Machine-learning estimates, not calculations

formula & method & remark & work per unit area to separate the interface into two free surfaces [J m-2] \\
\hline
Pnma Ni2Si(100) on Fm-3m MgS(100) & estimated r2SCAN+rVV10 & this method failed a lab check: work of separation & 1.48 \\
TaGe₂ (0001)/AcH₂ (111) stack & estimated r2SCAN+rVV10 & - & 2.05 \\
FeSn (101̄0)/PbI₂ (0001) stack & estimated r2SCAN+rVV10 & this method failed a lab check: work of separation & 0.26 \\
TiGe₂ (001)/Al₄C₃ (0001) stack & estimated r2SCAN+rVV10 & this method failed a lab check: work of separation & 1.12 \\
Pm-3m TiRe(110) on P42/mnm MnO2(110) & estimated r2SCAN+rVV10 & this method failed a lab check: work of separation & 3.85 \\
V₃Si (100)/Ba₂ZnAs₂ (010) stack & estimated r2SCAN+rVV10 & this method failed a lab check: work of separation & 1.72 \\
TiAl₃ (001)/LaBi (100) stack & estimated r2SCAN+rVV10 & - & 1.56 \\
fcc Co (111)/Si (111) stack & estimated r2SCAN+rVV10 & this method failed a lab check: work of separation & 3.48 \\